Formula	Method	Remark	Conduction-band offset (second layer minus the first layer) [eV]
ZnTe0.3125Se0.6875/Sn0.09375Si0.90625 heterostructure (substrate: Si0.90625Ge0.09375(001))	ML-HSE06 + spin-orbit coupling	this method failed a lab check	-0.38
In0.125Al0.0625Ga0.8125As/In0.6875Ga0.3125P on GaAs(001)	ML-HSE06 + spin-orbit coupling	this method failed a lab check	0.07
Cd0.8125Zn0.1875Se/AlSb0.375As0.625 heterostructure (substrate: InP(001))	ML-HSE06 + spin-orbit coupling	this method failed a lab check	0.94
Ga0.375Al0.625As/Ga0.8125Al0.1875As heterostructure (substrate: In0.625Al0.375P(001))	ML-HSE06 + spin-orbit coupling	this method failed a lab check	-0.27
Ga0.1875In0.8125As/InAs heterostructure (substrate: InAs(110))	ML-HSE06 + spin-orbit coupling	this method failed a lab check	0.06
Hg0.6875Zn0.3125S0.0625Te0.9375/CdTe0.625Se0.375 heterostructure (substrate: InSb(110))	ML-HSE06 + spin-orbit coupling	this method failed a lab check	0.50
AlP/InAs heterostructure (substrate: In0.375Al0.625As(001))	ML-HSE06 + spin-orbit coupling	this method failed a lab check	-0.39
Ge0.375Si0.625/Ge0.125Si0.875 heterostructure (substrate: GaAs(110))	ML-HSE06 + spin-orbit coupling	this method failed a lab check	-0.15
In0.25Al0.5625Ga0.1875As/Mg0.75Cd0.25S heterostructure (substrate: GaAs(001))	ML-HSE06 + spin-orbit coupling	this method failed a lab check	-0.19
Al0.625Ga0.375As0.25Sb0.75/GaSb heterostructure (substrate: GaSb(001))	ML-HSE06 + spin-orbit coupling	this method failed a lab check	-0.30
InP0.5As0.5/InP0.125As0.875 heterostructure (substrate: In0.5625Al0.4375As(001))	ML-HSE06 + spin-orbit coupling	this method failed a lab check	-0.18
In0.9375Al0.0625As0.875Sb0.125/Al0.4375Ga0.5625As0.0625Sb0.9375 heterostructure (substrate: GaSb(001))	ML-HSE06 + spin-orbit coupling	this method failed a lab check	1.16
Cd0.9375Hg0.0625S0.5Te0.5/Mg0.9375Hg0.0625S heterostructure (substrate: ZnSe(001))	ML-HSE06 + spin-orbit coupling	this method failed a lab check	0.79
In0.625Al0.375As/In0.0625Al0.625Ga0.3125As on GaSb(001)	ML-HSE06 + spin-orbit coupling	this method failed a lab check	0.32
Si0.8125Ge0.1875/Si0.15625Ge0.84375 on Ge(110)	ML-HSE06 + spin-orbit coupling	this method failed a lab check	0.35
Al0.75Ga0.25As0.8125P0.1875/Ga0.125In0.875P heterostructure (substrate: GaAs(001))	ML-HSE06 + spin-orbit coupling	this method failed a lab check	-0.31